monoclinic BeGdCsBr6 [P21/m, monoclinic]
functional: ML-r2SCAN shifted to the HSE06 gap
energy at which direct absorption first reaches 1 per micrometre: 4.99 eV

orthorhombic AuEuSb [Imm2, orthorhombic]
functional: ML-r2SCAN meta-GGA
spin polarization of the current: 25 %

amorphous Nb2O5-TiO2-SiO2 (molar ratio 31.6:40.8:27.6)
functional: ML-r2SCAN+rVV10
remark: a learned potential made the glass
mean cation coordination number: 5.13

cubic PtMn2Se [F-43m, cubic]
functional: ML-r2SCAN meta-GGA
reflectivity at the bottom of the spectral dip: 35.7 %

P4/nmm LiOH(001) on Fd-3m Si(100), fit 2
functional: ML-r2SCAN+rVV10
interface dipole barrier: -0.81 eV

NdDy3Po6Ir2O26 [P1]
functional: ML-r2SCAN meta-GGA
remark: 4f moments left out
largest site-resolved magnetic moment: 0.78 μ_B

monoclinic CdAg2GeTeSe3 [Cm, monoclinic], T/K = 300
functional: ML-r2SCAN+rVV10
median heat-carrier speed: 1.29 km/s

AsP [C2/m]
functional: ML-r2SCAN meta-GGA
Poisson ratio (ν): 0.201

orthorhombic ordered Y8TiZn3Mo2.5W0.5 [Immm, orthorhombic]
functional: ML-r2SCAN meta-GGA
cohesive energy per atom: 4.08 eV atom⁻¹

Y3Pd20As6 [Fm-3m]
functional: ML-r2SCAN meta-GGA
product of resistivity and mean free path: 22.8 ×10⁻¹⁶ Ω m²

tetragonal Pt4La2Si3Sb [P-4m2, tetragonal]
functional: ML-r2SCAN meta-GGA
lowest plasma frequency ωp: 2.92 eV

orthorhombic ScTi2GeIr2Ga3 [Amm2, orthorhombic]
functional: ML-r2SCAN meta-GGA
C11: 234 GPa